# Estimates from a network trained on simulations

When the single-layer Sb2Te3/MoSi2(110) interface is calculated with ML-r2SCAN+rVV10 with HSE06 band edges (remark: this method failed a lab check), the electron barrier is -0.24 eV.